Estimates for ideal, clean interfaces

{"formula": "CoAl(110) on HfN(001) (rock salt structure)", "xc": "estimated r²SCAN+rVV10", "remark": "this method has passed no lab check, and failed one on pairs that react", "separation work [J/m^2]": 3.13}
{"formula": "cubic YMg(100)/hexagonal Ru(0001) interface", "xc": "estimated r²SCAN+rVV10", "ideal work of separation (W_sep) [J/m^2]": 3.49}